About these data: all values are estimated by a machine-learned model of the named method and are neither calculated nor measured. Some random noise has been added.

Entry for the niobium-iron pair (Nbᵢ–Fe_Ge) in zinc-blende Si₀.₅Ge₀.₅ (ordered arrangement of the alloy atoms): surrogate DFT-HSE06 pairing energy for neutral pair from neutral constituents (isolated defects minus complex) = 2.3 eV.
The surrogate DFT-HSE06 value of the E_bind (positive = bound) for neutral defects for a complex of a gold substitutional on silicon and the vanadium interstitial in zinc-blende Si₀.₅Ge₀.₅ (ordered alloy phase) is 1.7 eV.
When Y on Ge's site next to interstitial Zn in diamond-cubic Ge (Fd-3m) is treated with surrogate DFT-HSE06, the binding energy (positive if they attract) (between neutral defects) is 3.03 eV.
System: the zirconium interstitial paired with the silver interstitial in zinc-blende Si$_{0.5}$Ge$_{0.5}$ (ordered alloy phase); functional: surrogate DFT-HSE06; pair binding energy for neutral pair from neutral constituents (energy cost of separating the pair): about 1.0 eV.
The predicted complex binding energy for neutral defects (positive means attraction) for an interstitial vanadium atom complexed with a substitutional arsenic impurity at the silicon site in zinc-blende SiGe (compositionally ordered alloy), using surrogate DFT-HSE06, is about 0.21 eV.
The surrogate DFT-HSE06 functional places the binding energy for neutral defects (positive = bound) for Si on Ge's site next to Zn on Ge's site in diamond-cubic Ge (Fd-3m) at about 0.2 eV.
